Q: What does ML-r2SCAN, against HSE06's band edges give for an interstitial Ni atom (Ni_i) in Bi2Mo3O12 (dibismuth trimolybdenum dodecaoxide) in P2_1/c?
A: The min(ET − EV, EC − ET) for the deepest defect level is 1.4 eV.

Task: estimate the ML-r2SCAN, against HSE06's band edges result for Bi at the Se position (Bi_Se) in La2MgO2Se2 in P-4m2.
Answer: min(ET − EV, EC − ET) for the deepest defect level 1.7 eV

Task: estimate the ML-r2SCAN, against HSE06's band edges result for Fe at the Al position (Fe_Al) in AlSb (aluminum antimonide) in P6_3mc.
Answer: min(ET − EV, EC − ET) for the deepest defect level 0.48 eV

Q: What does ML-r2SCAN, against HSE06's band edges give for an interstitial H atom (H_i) in MgSnO3 (magnesium metastannate) in Cmcm?
A: The min(ET − EV, EC − ET) for the deepest defect level is 0.29 eV.